Estimates for ideal, clean interfaces

[ML-r²SCAN+rVV10] YCo5(0001)/Si2N2O(010) interface (remark: this method failed a lab check: work of separation): work of separation = 2.9 J/m2
[ML-r²SCAN+rVV10] CdGeAs2(101)/KCl(110) interface: work of separation = 0.4 J/m2
[ML-r²SCAN+rVV10] TiAl(101) bonded to BaF2(110) (remark: this method failed a lab check: a work of adhesion's change between two substrates): work of separation = 0.6 J/m2
[ML-r²SCAN+rVV10] Cmc21 Bi2SiO5(100) on I4/mcm Ba3SiO5(110): work of separation = 1.8 J/m2